These notes report only estimates from a machine-learned model of what the named methods would give, not calculations or measurements. Some random noise has been added.

For the segregation energy (final minus initial energy as the dopant leaves the semiconductor interior for the best interface site) of a single Zr interstitial at the Si(110) face beneath a layer of TaGe2 (remark: an idealized interface), estimated DFT (r2SCAN) yields about -2.91 eV.
Density functional theory with estimated DFT (r2SCAN) puts the interfacial dopant segregation energy for the Zr interstitial placed at the HfGe-on-Si(110) interface (remark: an idealized interface) at about -2.9 eV.
If estimated hybrid DFT (HSE06) is used for La-site Cd paired with La-site Li in hexagonal La2O3, the resulting Eb (energy cost of separating the pair) for neutral pair from neutral constituents is about 0.1 eV.
Modelling substitutional Ga at the buried interface of a-Al2Ti2O7-covered Si(100) (remark: an idealized interface; a learned potential made the glass) with estimated DFT (r2SCAN), one finds that the segregation energy is -0.2 eV.
The estimated DFT (r2SCAN) data give the segregation energy (negative when the best interface site is more stable than a site inside the semiconductor) for a single S atom replacing Si at the Si(111) face beneath a layer of Mo3Ge (remark: an idealized interface) as about -2.4 eV.
Estimated hybrid DFT (HSE06) puts the E_bind (> 0 is attractive) for neutral pair from neutral constituents for As_N-Na_Si in β-Si3N4 (P63/m) at 5.54 eV.
When an interface holding a sheet density of 2.1e14 Cl atoms per cm² between Al(001) and Al-terminated AlB2(0001) (aluminium diboride type) (remark: this method has passed no lab check, and failed one on pairs that react) is treated with estimated r2SCAN+rVV10, the interfacial work of separation (both surfaces relaxed, impurity retained by the one that binds it more strongly) is 1.4 J/m^2.
The estimated hybrid DFT (HSE06) E$_b$ (> 0 is attractive) for neutral defects for a complex of Zr at an interstitial site and a substitutional Pd impurity at the Hf site (Zr$_{\mathrm{i}}$–Pd$_{\mathrm{Hf}}$) in m-hafnium(IV) oxide is 8.4 eV.
Based on estimated r2SCAN+rVV10, the film-substrate work of separation (including relaxation, with the impurity remaining on the surface where it is more stable) for a layer of Sr(111) on a substrate of Al-terminated Ti2AlC(0001) (211 MAX type) with 9.6e14 atoms/cm² of B sandwiched between them (remark: this method has passed no lab check, and failed one on pairs that react) is estimated at 2.1 J/m^2.
